# Estimates from a network trained on simulations for possibly hypothetical materials (not calculations)

ML-r2SCAN+rVV10 run on Li8Sb2Po (No. 71), (101)-oriented surface finished: ionization potential = 3.38 eV
ML-r2SCAN+rVV10 run on ZrTiO4 (zirconium titanate) (No. 18), (001)-oriented surface finished: ionization potential = 7.72 eV
ML-r2SCAN+rVV10 run on orthorhombic silver indium disulfide, (010)-oriented surface finished: ionization potential = 6.06 eV
ML-r2SCAN+rVV10 run on Ba2LaGaTe5 (P21), (001) surface finished: ionization potential = 4.55 eV
ML-r2SCAN run on Y3GaO6 (Ia-3), (111) surface finished: ionization potential = 5.77 eV
ML-r2SCAN run on InMg3PTe3 (No. 31), (110)-oriented surface finished: ionization potential = 5.82 eV
ML-r2SCAN+rVV10 run on CdCaSiSe4 (No. 40), (001)-oriented surface finished: ionization potential = 5.51 eV
ML-r2SCAN+U+rVV10 run on Cu5O5N (P-1), (014) surface finished: ionization potential = 5.62 eV
ML-r2SCAN run on AlAg5S4 (No. 114), (211)-oriented surface finished: ionization potential = 5.70 eV
ML-r2SCAN+rVV10 run on HgCdMg2Se4 (No. 121), (102)-oriented surface finished: ionization potential = 6.11 eV
ML-r2SCAN run on Cs2LiIrC6N6 (No. 225), (110)-oriented surface finished: ionization potential = 7.58 eV
ML-r2SCAN+U+rVV10 run on Mg11Mo12O48 (C2/m), (001) surface finished: ionization potential = 7.45 eV